{"formula": "Sc2VCoO6", "sg": "R3, rhombohedral", "xc": "ML-r²SCAN+U", "elastic shear modulus [GPa]": 72}
{"formula": "Mg3U17Co3Cu", "sg": "Cmmm, orthorhombic", "xc": "ML-r2SCAN meta-GGA", "elastic shear modulus [GPa]": 55}
{"formula": "MgMn4S6", "sg": "Pmmn", "xc": "ML-DFT (PBEsol)", "elastic shear modulus [GPa]": 25}
{"formula": "Mn5WRh6", "sg": "Cmmm, orthorhombic", "xc": "ML-r2SCAN meta-GGA", "elastic shear modulus [GPa]": 102}